A fitted model's guesses for possibly hypothetical materials:

We ran ML-r²SCAN with HSE06 band edges on a vanadium atom occupying a Co lattice site in cobalt(II) titanate in R3c (remark: further charges may be stable) and found that its transition level above valence band (0/-1) is 3.15 eV.

We ran ML-r²SCAN with HSE06 band edges on Ta on Hf's site in HfO2 in P21/c (remark: further charges may be stable) and found that its transition level above valence band (0/-1) is 5.04 eV.

We ran ML-DD-RSH-CAM on Mg on Be's site in Be2Si2AsN3 in C2 (remark: further charges may be stable) and found that its transition level above valence band (0/-1) is 3.59 eV.

We ran ML-HSE06 on a W atom occupying a Nb lattice site in monoclinic double perovskite Sr2InNbO6 (remark: further charges may be stable) and found that its transition level above valence band (0/-1) is 4.60 eV.

When a H interstitial defect in yttrium palladium bismuthide in F-43m is calculated with ML-r²SCAN with HSE06 band edges (remark: further charges may be stable), the transition level above valence band (0/-1) is 0.00 eV.

When S vacancy in Ag2Ga2TeS3 in C2 is calculated with ML-r²SCAN+rVV10 with HSE06 band edges (remark: further charges may be stable), the transition level above valence band (0/-1) is 1.51 eV.

We ran ML-DD-RSH-CAM on a H interstitial defect in Mg3 O6 W1 in R-3 (remark: further charges may be stable) and found that its transition level above valence band (0/-1) is 5.66 eV.

We ran ML-HSE06 on a Mn-on-S antisite defect in manganese(II) sulfide in P63/mmc (remark: further charges may be stable) and found that its transition level above valence band (0/-1) is 1.91 eV.

We ran ML-r²SCAN with HSE06 band edges on an Au atom occupying a Ti lattice site in O4 Ti1 Zn2 in Cm (remark: further charges may be stable) and found that its transition level above valence band (0/-1) is 1.64 eV.

When a Sc atom occupying an Y lattice site in K1 O7 Si2 Sr1 Y1 in P21/c is calculated with ML-r²SCAN with HSE06 band edges (remark: further charges may be stable), the transition level above valence band (0/-1) is 6.43 eV.

When a Mg atom occupying an In lattice site in Al3 In1 N4 in Cm is calculated with ML-HSE06 (remark: further charges may be stable), the transition level above valence band (0/-1) is 0.51 eV.

When a C atom occupying an O lattice site in takedaite (tricalcium diborate) is calculated with ML-HSE06 (remark: further charges may be stable), the transition level above valence band (0/-1) is 3.40 eV.

We ran ML-r²SCAN with HSE06 band edges on N on Ge's site in K2GeF6 in P-3m1 (remark: further charges may be stable) and found that its transition level above valence band (0/-1) is 5.16 eV.

When In on As's site in Rb9In5As8 in Ccce is calculated with ML-DD-RSH-CAM (remark: further charges may be stable), the transition level above valence band (0/-1) is 0.92 eV.

We ran ML-HSE06 on a N self-interstitial in Mn1 N2 W1 in P63/mmc (remark: further charges may be stable) and found that its transition level above valence band (0/-1) is 0.59 eV.

When a Pd atom occupying a Rh lattice site in rhodium sesquioxide(II) is calculated with ML-r²SCAN with HSE06 band edges (remark: further charges may be stable), the transition level above valence band (0/-1) is 1.55 eV.